F6 Hg2 Mn2 S1 [Fd-3m] | ML-PBEsol+U | total infrared intensity: 3055 km/mol
Al2 O1 Se3 Zn1 [P1] | ML-r2SCAN+rVV10 and r2SCAN | total infrared intensity: 3378 km/mol
F5 Rb1 [P1] | ML-r2SCAN and HSE06 | total infrared intensity: 953 km/mol
Ge1 Mo1 O6 Ti1 [P4_2nm] | ML-r2SCAN and HSE06 | total infrared intensity: 14246 km/mol
Ag1 F6 Ni1 Sr1 [C2] | ML-r2SCAN+U and HSE06 | total infrared intensity: 1890 km/mol
LaF3 (lanthanum fluoride) [P6_3/m] | ML-r²SCAN | total infrared intensity: 1181 km/mol
Sr4Ga6O13 [I-43m] | ML-r²SCAN | total infrared intensity: 12158 km/mol
Cl1 La1 O3 Se1 [Pnma] | ML-r2SCAN and HSE06 | total infrared intensity: 3690 km/mol
Ag8 Al1 In7 S8 Te8 [P1] | ML-r2SCAN+rVV10 and r2SCAN | total infrared intensity: 3864 km/mol
B1 Cu3 Fe4 O12 [Im-3] | ML-r2SCAN+U and HSE06 | total infrared intensity: 20931 km/mol
I4 Rb6 Se1 [P4/mnc] | ML-r2SCAN+rVV10 and r2SCAN | total infrared intensity: 575 km/mol
C2 Ni1 O6 Sr1 [R-3] | ML-r2SCAN+U and HSE06 | total infrared intensity: 7781 km/mol
AsTeF6 [R-3] | ML-r2SCAN and HSE06 | total infrared intensity: 3391 km/mol
Sr2FeO4Br [Pbcm] | ML-r²SCAN | total infrared intensity: 4170 km/mol
Rb5SiO4(OH) [C2/m] | ML-r²SCAN | total infrared intensity: 4260 km/mol
Au1 Cs1 Pu1 S3 [Cmcm] | ML-r2SCAN+U+rVV10 and HSE06 | total infrared intensity: 1542 km/mol